1. potassium actinium plutonium sulfide K2AcPuS4 (space group P2/m): ML-r²SCAN+rVV10 shifted to the HSE06 gap photon energy hν at the 1 per micron onset of direct absorption 2.7 eV
2. H12 N4 Se2 Tl11 (space group P-1): ML-r²SCAN+rVV10 shifted to the HSE06 gap photon energy hν at the 1 per micron onset of direct absorption 1.7 eV
3. Be6V3Zn5GaO20 (space group P2/c): ML-r²SCAN shifted to the HSE06 gap photon energy hν at the 1 per micron onset of direct absorption 4.0 eV
4. Mn3CoPtCl6F6 (space group P1): ML-r²SCAN+U shifted to the HSE06 gap photon energy hν at the 1 per micron onset of direct absorption 2.5 eV
5. rubidium plutonium fluoride Rb3PuF7 (space group Cm): ML-r²SCAN+U shifted to the HSE06 gap photon energy hν at the 1 per micron onset of direct absorption 6.1 eV
6. As2 O12 Ra5 S2 (space group Pm): ML-r²SCAN shifted to the HSE06 gap photon energy hν at the 1 per micron onset of direct absorption 4.5 eV
7. CaBiRuO6 (space group P-31c): ML-r²SCAN shifted to the HSE06 gap photon energy hν at the 1 per micron onset of direct absorption 2.2 eV
8. Ba5BiSbO2 (space group P4/mmm): ML-r²SCAN+rVV10 shifted to the HSE06 gap photon energy hν at the 1 per micron onset of direct absorption 0.9 eV
9. C18H13B5 (space group P-1): ML-r²SCAN+rVV10 shifted to the HSE06 gap photon energy hν at the 1 per micron onset of direct absorption 3.6 eV
10. sodium cerium zirconium chloride Na6CeZrCl14 (space group I-4m2): ML-r²SCAN+rVV10 shifted to the HSE06 gap photon energy hν at the 1 per micron onset of direct absorption 2.9 eV
11. Br1 Gd1 H2 O2 (space group P21/m): ML-r²SCAN+rVV10 shifted to the HSE06 gap photon energy hν at the 1 per micron onset of direct absorption 5.6 eV
12. KVO3·H2O (space group Pna21): ML-r²SCAN shifted to the HSE06 gap photon energy hν at the 1 per micron onset of direct absorption 5.0 eV
13. Hg1 O14 P4 V2 (space group P3): ML-r²SCAN+U shifted to the HSE06 gap photon energy hν at the 1 per micron onset of direct absorption 2.7 eV
14. Bi4 F27 Ga1 Ni2 Zr2 (space group Imm2): ML-r²SCAN+U shifted to the HSE06 gap photon energy hν at the 1 per micron onset of direct absorption 6.2 eV
15. Cu4 K1 Mg1 O13 Ta3 (space group R3m): ML-r²SCAN shifted to the HSE06 gap photon energy hν at the 1 per micron onset of direct absorption 3.4 eV
16. C6H5NO2S3 (space group P21/c): ML-r²SCAN+rVV10 shifted to the HSE06 gap photon energy hν at the 1 per micron onset of direct absorption 3.1 eV
17. cesium silver bromide Cs5AgBr6 (space group C2/m): ML-r²SCAN shifted to the HSE06 gap + spin-orbit coupling photon energy hν at the 1 per micron onset of direct absorption 4.7 eV
18. Cs2PbI2F2 (space group I4/mmm): ML-r²SCAN+rVV10 shifted to the HSE06 gap photon energy hν at the 1 per micron onset of direct absorption 3.7 eV
19. lithium copper platinum bromide LiCu3Pt2Br12 (space group R-3): ML-r²SCAN+rVV10 shifted to the HSE06 gap photon energy hν at the 1 per micron onset of direct absorption 1.7 eV
20. Zr3Al4SnB4O20 (space group P64): ML-r²SCAN shifted to the HSE06 gap photon energy hν at the 1 per micron onset of direct absorption 6.0 eV
21. Cr1 Gd1 O6 Te1 (space group P-31c): ML-r²SCAN+U shifted to the HSE06 gap photon energy hν at the 1 per micron onset of direct absorption 4.8 eV
22. magnesium cadmium arsenide Mg2CdAs2 (space group P3m1): ML-r²SCAN shifted to the HSE06 gap photon energy hν at the 1 per micron onset of direct absorption 1.3 eV
23. calcium lead aluminum oxide CaPbAl4O8 (space group Imm2): ML-r²SCAN shifted to the HSE06 gap photon energy hν at the 1 per micron onset of direct absorption 5.4 eV
24. NaHgSbF6 (space group P-31c): ML-r²SCAN shifted to the HSE06 gap photon energy hν at the 1 per micron onset of direct absorption 3.5 eV